Surrogate-model predictions for known or invented materials.

With ML-r²SCAN+U, we obtain for orthorhombic MnSc2MoO8 [Cmmm, no. 65] a CB1–CB2 separation within the CBM spin channel of 0.52 eV.